AuPdIn (F-43m)
functional: ML-r²SCAN
R at λ = 650 nm: 83.7 %

ordered Zr0.5Ti1.5As (I4mm)
functional: ML-r²SCAN
R at λ = 650 nm: 55.0 %

Co2IrTe4 (Fd-3m)
functional: ML-r²SCAN
R at λ = 650 nm: 49.8 %

Th2ScCo2P6 (P4/nmm)
functional: ML-r²SCAN
R at λ = 650 nm: 49.7 %